Within ML-r2SCAN+rVV10, TiN (001) in contact with rhombohedral trifluoride-structured AlF3 (01−12) (remark: this method failed a lab check) is found to have a work of separation of 0.6 J m-2.
Within ML-r2SCAN with HSE06 band edges, Se vacancy in YLuCu2Se2S2 (R32) (remark: further charges may be stable) is found to have a (0/-) CTL above the VBM of 2.0 eV.
Within ML-HSE06, a Si_N center in Y3ONS2 (C2/m) (remark: further charges may be stable) is found to have a (0/-) CTL above the VBM of 2.3 eV.
Within ML-r2SCAN+rVV10 with HSE06 band edges, a P63/mmc Tl (0001) contact on R-3m Bi2GeTe4 (0001) (remark: this method failed a lab check) is found to have a Schottky barrier height for electrons of -0.6 eV.
Within ML-r2SCAN with HSE06 band edges, a Mg_Y center in MnY2Sc2O7 (P42/mnm) (remark: further charges may be stable) is found to have a (0/-) CTL above the VBM of 0.8 eV.
Within ML-r2SCAN+rVV10 with HSE06 band edges, an I41/amd Mo2N (001) contact on Ia-3 Y2O3 (110) (remark: this method failed a lab check) is found to have a Schottky barrier height for electrons of 1.6 eV.
Ni (001) in contact with Mn5Si3-structured Ti5Si3 (10−10) was studied in ML-r2SCAN+rVV10 (remark: this method failed a lab check), where its work of separation equals 4.8 J m-2.
Fe5ScAl2 (I4/mmm) was studied in ML-r2SCAN, where its bare plasma frequency ωpl equals 4.1 eV.